Machine-learning estimates, not calculations

Crystal, Space group, System, Method, Result
beta-Si3N4, P63/m, Ge on Si's site next to La on Si's site, ML-HSE06 hybrid DFT, binding energy for Ge_Si× + La_Si• -> (Ge_Si–La_Si)• (energy cost of separating the pair) 0.21 eV
gallium mononitride, -, Ga-site Si complexed with Ga-site La, ML-HSE06 hybrid DFT, binding energy for La_Ga× + Si_Ga• -> (La_Ga–Si_Ga)• (energy cost of separating the pair) 0.21 eV
2H-tungsten(IV) selenide, -, vacancy on the Se sublattice complexed with W-site Ti, estimated HSE06 hybrid DFT, binding energy for Ti_W′ + V_Se× -> (Ti_W–V_Se)′ (energy cost of separating the pair) 0.36 eV
molybdenite (moly disulfide), "P63/mmc, no. 194", Mo-site Fe complexed with Mo-site Be, ML-estimated HSE06 hybrid DFT, binding energy for neutral pair from neutral constituents (energy cost of separating the pair) 0.18 eV
Si2N2O, Cmc21, Ag on Si's site next to interstitial F, ML-HSE06 hybrid DFT, binding energy for neutral pair from neutral constituents (energy cost of separating the pair) 1.53 eV
C, Fd-3m, In on C's site next to interstitial H, ML-HSE06 hybrid DFT, binding energy for In_C′ + H_i• -> (In_C–H_i)× (energy cost of separating the pair) 2.99 eV
zinc-blende GaAs, F-43m, N on As's site next to interstitial F, ML-estimated HSE06 hybrid DFT, binding energy for neutral pair from neutral constituents (energy cost of separating the pair) 0.49 eV
alpha-aluminum(III) oxide, "R-3c, no. 167", vacancy on the Al sublattice complexed with Al-site Sb, ML-estimated HSE06 hybrid DFT, binding energy for neutral pair from neutral constituents (energy cost of separating the pair) 8.47 eV
indium monophosphide, -, interstitial Fe atom complexed with In-site Ga, estimated HSE06 hybrid DFT, binding energy for Ga_In× + Fe_i• -> (Ga_In–Fe_i)• (energy cost of separating the pair) 0.14 eV
indium gallium zinc oxide, "P2/m, no. 10", "Ga-site Ta complexed with Ga-site Li, an ordered alloy", ML-predicted HSE06 hybrid DFT, binding energy for Li_Ga× + Ta_Ga•• -> (Li_Ga–Ta_Ga)•• (energy cost of separating the pair) 0.43 eV
monoclinic ZrO2, P21/c, In on Zr's site next to W on Zr's site, surrogate HSE06 hybrid DFT, binding energy for In_Zr× + W_Zr•• -> (In_Zr–W_Zr)•• (energy cost of separating the pair) 0.25 eV
zinc monoxide, -, Zn-site Zr complexed with Zn-site Be, ML-predicted HSE06 hybrid DFT, binding energy for Fermi level at the conduction band minimum (energy cost of separating the pair) 0.16 eV